LiPO2 [P63/mmc]; ML-r2SCAN; hole polaron mass 2.70 m_e
dipotassium disulfide [Pbam]; ML-r2SCAN+rVV10 and r2SCAN; hole polaron mass 5.1 m_e
TiGeTeO5 [P21/m]; ML-r2SCAN+rVV10 and r2SCAN; hole polaron mass 4.5 m_e
Li3FrO2 [Ibam]; ML-r2SCAN; hole polaron mass 7.1 m_e
Hg2SbO3F [Ibam]; ML-r2SCAN; hole polaron mass 2.07 m_e
Ca2Cu2Cd2S5 [C2/m]; ML-r2SCAN; hole polaron mass 1.42 m_e
Al2SiO5 [Cmcm]; ML-r2SCAN; hole polaron mass 5.4 m_e
Zn2SnSiAs4 [I-4]; ML-r2SCAN; hole polaron mass 0.278 m_e
Ag2CdZn3Ga2S8 [P1]; ML-r2SCAN; hole polaron mass 1.22 m_e
Mg(NH2)2 [P21/c]; ML-r2SCAN; hole polaron mass 8.6 m_e
Be3Zn4Cd2Se9 [P63mc]; ML-r2SCAN+rVV10 and r2SCAN; hole polaron mass 1.05 m_e
zinc aluminum telluride [P42/nmc]; ML-r2SCAN+rVV10 and r2SCAN; hole polaron mass 0.65 m_e
ZnAl2GeAs4 [I-4]; ML-r2SCAN+rVV10 and r2SCAN; hole polaron mass 0.350 m_e
BeLa2Te4 [I-4]; ML-r2SCAN+rVV10 and r2SCAN; hole polaron mass 0.56 m_e
MgTiN2 [I41/amd]; ML-r2SCAN; hole polaron mass 0.50 m_e
BaMg3In2Te7 [P213]; ML-r2SCAN+rVV10 and r2SCAN; hole polaron mass 1.47 m_e
Li2CaGeSe4 [I-42m]; ML-r2SCAN+rVV10 and r2SCAN; hole polaron mass 0.95 m_e
BiAgS2Se6 [Cmcm]; ML-r2SCAN+rVV10 and r2SCAN; hole polaron mass 1.10 m_e
CaY2O4 [Fd-3m]; ML-r2SCAN; hole polaron mass 6.5 m_e
Ba2SrIn2P4 [C2/m]; ML-r2SCAN+rVV10 and r2SCAN; hole polaron mass 0.89 m_e
Ho2Te2S [P-4m2]; ML-r2SCAN; hole polaron mass 0.47 m_e
Ba2GeSe4 [Ama2]; ML-r2SCAN+rVV10 and r2SCAN; hole polaron mass 2.26 m_e
RbTbBaSe3 [Cmcm]; ML-r2SCAN+rVV10 and r2SCAN; hole polaron mass 1.38 m_e
MnCrTh2S6 [P21/c]; ML-r2SCAN+rVV10 and r2SCAN; hole polaron mass 2.03 m_e
BiIn3S4 [Cc]; ML-r2SCAN+rVV10 and r2SCAN; hole polaron mass 1.67 m_e
Ba5Al2Sb6 [Pbam]; ML-r2SCAN+rVV10 and r2SCAN; hole polaron mass 0.60 m_e
Pb2Bi2O5 [P21/c]; ML-r2SCAN; hole polaron mass 2.87 m_e
CdCaOS [R3m]; ML-r2SCAN+rVV10 and r2SCAN; hole polaron mass 1.98 m_e
GdAsN2 [C2/c]; ML-r2SCAN; hole polaron mass 1.14 m_e
K16Si8PoSe7S16 [Cm]; ML-r2SCAN+rVV10 and r2SCAN; hole polaron mass 8.5 m_e
Bi2Al4S9 [P21/m]; ML-r2SCAN+rVV10 and r2SCAN; hole polaron mass 2.50 m_e
CsCuSiS3 [C2/m]; ML-r2SCAN; hole polaron mass 5.2 m_e